Crystal; Symmetry; Functional; Permittivity at 633 nm (ε1)
Y6CoSi13Ni3Pd11; R3m; ML-r2SCAN; -1
SnGe4Ir3; Cmc21; ML-r2SCAN; 11
TaNbIr; Cmm2; ML-r2SCAN; 0
Co5Be; P-62m; ML-r2SCAN; -12
LaY2MgC; P4/mmm; ML-r2SCAN; 3
Ba5Cu4Zn; P4/mmm; ML-r2SCAN; 3
Y3Pd2Ga7; Cmmm; ML-r2SCAN; -7
Ta2PdPt; P4mm; ML-r2SCAN; 8
HfFe2Pt3; Pmmm; ML-r2SCAN; 3
BaNi2In2; C2/m; ML-r2SCAN; -5
ZrLa4S5; C2/m; ML-r2SCAN+rVV10; -4
Ca2VInC; P4/mmm; ML-r2SCAN; 1
La3Sb4; Cmcm; ML-r2SCAN; 8
Sc2NiB2Al; Ibam; ML-r2SCAN; 0
Mn8Zn8GePd; Pnma; ML-r2SCAN; -3
YTi2InN; P4/mmm; ML-r2SCAN; 8
Ti3NiPd2; Cmmm; ML-r2SCAN; -3
LaNi2Ga5; Immm; ML-r2SCAN; -1
La2RhIrAl4; Amm2; ML-r2SCAN; -1
RhPdGe; Pnma; ML-r2SCAN; 0
SnSe7; I4/mmm; ML-r2SCAN+rVV10; -5
Sr3Ta5O15; P4/mbm; ML-r2SCAN; 3
TiAu2In; P4/mmm; ML-r2SCAN; 2
La3Pt2Ga4; C2/m; ML-r2SCAN; -2